ML estimates for possibly hypothetical materials (not simulated directly).

monoclinic PdBa6As2 in No. 12 by ML-r²SCAN → energy of zero-point lattice vibrations 14 meV per atom
trigonal MgCaSr4P4 in No. 162 by ML-r2SCAN+rVV10 → elastic constant C44 23 GPa